Machine-learning estimates, not calculations

Task: estimate the ML-estimated r2SCAN+rVV10 result for cubic MgTe2(110)/orthorhombic ScAlO3(100).
Answer: work of separation 1.17 J/m²

Task: estimate the ML-estimated r2SCAN+rVV10 result for the lithiophosphate-type Li3PO4(110)/Cd(0001) interface (remark: this method failed a lab check: a work of adhesion's change between two substrates).
Answer: work of separation 0.36 J/m²

Task: estimate the ML-estimated r2SCAN+rVV10 result for fcc Ni(111)/rhombohedral Y2C(0001).
Answer: work of separation 3.7 J/m²

Task: estimate the ML-estimated r2SCAN+rVV10 result for Pm-3m ZrRh3(110) on Pm-3m Ba3SnO(110).
Answer: work of separation 1.92 J/m²

Q: What does ML-estimated r2SCAN+rVV10 give for the SiC(11−20) (4H type)/Ag(111) interface (remark: this method failed its lab check)?
A: The work of separation is 1.9 J/m².

Q: What does ML-estimated r2SCAN+rVV10 give for β-W(100)/tetragonal Fe2B(001)?
A: The work of separation is 6.15 J/m².

Task: estimate the ML-estimated r2SCAN+rVV10 result for orthorhombic Ag3Sn(100)/MAX-phase Ti2AlN(0001).
Answer: work of separation 3.65 J/m²

Task: estimate the ML-estimated r2SCAN+rVV10 result for L12 NbRh3(100)/tetragonal Hf3Te2(001).
Answer: work of separation 1.93 J/m²